compound  space group  theory  wavenumber of the highest-lying longitudinal polar phonon [cm⁻¹]
orthorhombic CoBiF5  Pmn21, #31  ML-r2SCAN+U and HSE06  533